# Output of a DFT surrogate

When Mg4Sc3Pd6Pt [R3m, #160] is calculated with ML-DFT (r2SCAN), the shear modulus μ is 32.1 GPa. When the ScF3(100) [Pm-3m]/HfGeO4(112) [I4_1/a] interface is calculated with ML-r2SCAN+rVV10 (remark: this method failed a lab check), the separation work is 1.66 J m⁻². When the (20-3) surface of CuScW2O8 [C2/c, #15] is calculated with ML-DFT (r2SCAN), the E_surf is 0.71 J m⁻². When the Ta(110)–ML h-BN interface is calculated with ML-r2SCAN+rVV10, the unrelaxed work of separation W_sep is 0.32 J m⁻². When a-Si-Al-La-O (cation ratio Si:Al:La = 51:40:9) is calculated with an ML model of a learned potential, the mass density (ρ) is 2.83 g/cc. When the Mo(110)/ZnAl2O4(001) (spinel type) interface is calculated with ML-r2SCAN+rVV10 with HSE06 band edges, the n-SBH is 2.20 eV. We ran ML-DFT (r2SCAN) on MgPt on amorphous SiO2 (remark: a learned potential made the glass; this method failed a lab check) and found that its effective work function (EWF) is 3.52 eV. We ran ML-DFT (PBEsol) on the (10-14) surface of LuHfN2 [R-3m, #166] and found that its WF is 1.88 eV. When amorphous barium-gallium-germanium-antimony (37 at.% Ba, 10 at.% Ga, 32 at.% Ge and 21 at.% Sb) is calculated with ML-r2SCAN+rVV10 (remark: a learned potential made the glass), the Young's modulus (Y) is 33.6 GPa. When LiFeCo3Sb12 [Im-3, #204] is calculated with ML-r2SCAN, from the Fermi surface, the average plasma frequency is 1.49 eV. We ran ML-r2SCAN+rVV10 on the YOF(0001) [R-3m]/Cu3AsS4(110) [Pmn2_1] interface (remark: this method failed a lab check) and found that its separation work is 0.26 J m⁻². When the Ca3BiN(110) [Pm-3m]/Al2O3(100) [C2/m] interface is calculated with ML-r2SCAN+rVV10 (remark: this method failed a lab check), the separation work is 0.50 J m⁻². When amorphous indium-germanium-tellurium-selenium (14 at.% In, 25 at.% Ge, 27 at.% Te and 34 at.% Se) is calculated with ML-DFT (r2SCAN) (remark: a learned potential made the glass), the static k value is 19.9. When RhGe on β-Ga2O3(-201) is calculated with ML-DFT (r2SCAN), the γ_int is 1.58 J m⁻². We ran ML-DFT (r2SCAN) on CdCuO2 [Pmn2_1, #31] and found that its static ε_r is 12.8. When FrK2As [P-3m1] is calculated with ML-r2SCAN and r2SCAN+rVV10, the static ε_r is 13.6. When Pm-3m LaAlO3(110) on F-43m BeTe(110) is calculated with ML-r2SCAN+rVV10 (remark: this method failed a lab check), the separation work is 1.45 J m⁻². We ran ML-DFT (r2SCAN) on the (001) surface of Sr2RhO5 [Pnma, #62] and found that its E_surf is 0.60 J m⁻². We ran ML-DFT (r2SCAN) on YHf2MgAl [I-4m2] and found that its shear modulus μ is 41.7 GPa. When a-Ba-Mg-Hf-O (cation ratio Ba:Mg:Hf = 73:15:12) is calculated with ML-DFT (r2SCAN) (remark: a learned potential made the glass), the static k value is 17.0. When Ga2ZrO5 [I-4m2, #119] is calculated with ML-DFT (r2SCAN), the estimated E_g is 3.28 eV. When amorphous Zn78Al17Ge5 oxide is calculated with ML-DFT (r2SCAN) (remark: a learned potential made the glass), the static k value is 11.3. When Sc2B2C [R-3m, #166] is calculated with ML-DFT (r2SCAN), the resistivity ρ at 300 K is 16.1 μΩ cm. When amorphous Si70Rb24Zr6 oxide is calculated with ML-r2SCAN+rVV10 (remark: a learned potential made the glass), the mass density (ρ) is 2.77 g/cc.